Crystal, Case, Theory, Remark, "E_f(q = +1, E_F = E_VBM) [eV]"
Cd3Al2Si3O12 garnet, "O vacancy, in the growth that favours it most", ML-r2SCAN with HSE06 band edges, further charges may be stable, -0.4